Values estimated by a neural network (not first-principles results).

ML-r2SCAN gives AgCo5S8 in F-43m a sunlight absorbed by an opaque piece of 57.3 %.
ML-r2SCAN gives Sr2Rh4GaSn3 in P-4m2 a sunlight absorbed by an opaque piece of 37.4 %.
ML-r2SCAN predicts that BaNi2Ir in #160 has a sunlight absorbed by an opaque piece of 43.5 %.
ML-r2SCAN predicts that Na2Hg7 in #166 has a sunlight absorbed by an opaque piece of 35.4 %.
ML-r2SCAN predicts that CaRuIrGa in #216 has a sunlight absorbed by an opaque piece of 37.2 %.
ML-r2SCAN+rVV10 gives Ca4Pt in #64 a sunlight absorbed by an opaque piece of 32.1 %.
ML-r2SCAN gives CaLa3In2Si6Ni4 in #51 a sunlight absorbed by an opaque piece of 47.1 %.
ML-r2SCAN gives Ca2Pt4Ge3Sb in P-4m2 a sunlight absorbed by an opaque piece of 37.1 %.
ML-r2SCAN predicts that La2Rh3Ge5 in #72 has a sunlight absorbed by an opaque piece of 48.0 %.
ML-r2SCAN predicts that Ba2AgSnSi in #11 has a sunlight absorbed by an opaque piece of 57.4 %.
ML-r2SCAN predicts that Ca2Mg6ZnSi2Au13 in #65 has a sunlight absorbed by an opaque piece of 24.8 %.
ML-r2SCAN predicts that Li2Ti2FePd3 in Amm2 has a sunlight absorbed by an opaque piece of 41.2 %.
ML-r2SCAN gives Sr16Al9Ga2Ir5 in #25 a sunlight absorbed by an opaque piece of 48.4 %.
ML-r2SCAN gives Sr2La4SiGa3 in #115 a sunlight absorbed by an opaque piece of 44.9 %.
ML-r2SCAN predicts that Ni2VGe in #225 has a sunlight absorbed by an opaque piece of 48.1 %.
ML-r2SCAN predicts that Ta14CdCo in #65 has a sunlight absorbed by an opaque piece of 35.8 %.